Surrogate-model predictions

formula & symmetry & system & theory & remark & result \\
\hline
4H-SiC & - & B on C's site next to interstitial Li & ML-HSE06 & - & binding energy (positive if they attract) (B_C(-1) + Li_i(+1) → B_C–Li_i(0)) 1.03 eV \\
cubic Sc2O3 & Ia-3 & interstitial F in the first coordination shell of substitutional Ti on the Sc site & ML-predicted HSE06 & shallow levels aren't counted & (-1/-2) level measured from the valence band maximum 5.19 eV \\
wurtzite ZnO & - & Fe atom occupying a Zn site paired with a Co atom at an interstitial site & ML-HSE06 & shallow levels aren't counted & transition level above valence band (+2/+1) 1.3 eV \\
monoclinic HfO2 & - & H_i defect immediately neighbouring the Sn-on-Hf substitution & ML-predicted HSE06 & - & binding energy (positive if they attract) (Fermi level at the host's own trapped hole's level) 0.05 eV \\
diamond cubic Si & Fd-3m & interstitial H next to interstitial Li & ML-estimated HSE06 & shallow levels aren't counted & charge transition level (+2/0) below the conduction band minimum 1.05 eV \\
cubic BN & - & nearest-neighbor pair of a Cd atom occupying a B site and Ca on the B site & ML-estimated HSE06 & shallow levels aren't counted & ε(0/-1) − E_V 1.4 eV \\
rock-salt MgO & - & Be_Mg-Ga_Mg pair & ML-HSE06 & shallow levels aren't counted & transition level for +1/-1 relative to the VBM 5.36 eV \\
α-Al2O3 & - & B replacing an Al atom paired with substitutional Cl on the O sublattice & ML-HSE06 & - & binding energy (positive if they attract) (Fermi level at mid-gap) 1.22 eV \\
α-Ge & - & C interstitial directly beside a single Sn atom replacing Ge & ML-estimated HSE06 & shallow levels aren't counted & +1/0 level, VBM-referenced 0.17 eV \\
bixbyite In2O3 & Ia-3 & first-neighbour pair formed by a single W atom replacing In and one Ti atom in place of a host In atom & estimated HSE06 & - & association energy for Ti_In(+1) + W_In(+3) → Ti_In–W_In(+4) -0.75 eV \\
wurtzite GaN & - & interstitial Cr next to interstitial Cu & ML-predicted HSE06 & shallow levels aren't counted & transition level above valence band (+3/+2) 1.18 eV \\
crystalline InGaZnO4, with Ga and Zn ordered in rows & - & interstitial Sr atom in charge state +2 & ML-predicted r2SCAN & - & migration barrier 1.29 eV \\